# Machine-learning estimates for real and hypothetical materials (not simulated directly)

Calculations on glassy silicon-boron-carbon (25 at.% Si, 62 at.% B and 13 at.% C, density 2.464 g/cm³) with ML-r²SCAN+rVV10 (remark: a learned potential made the glass) yield a ΔEf of 0.30 eV/atom.
With ML-r2SCAN, we obtain for the (101) surface plane of Ge1 Ni4 P2 Sr1 (space group P4/mmm, no. 123) an E_surf of 1.09 J m-2.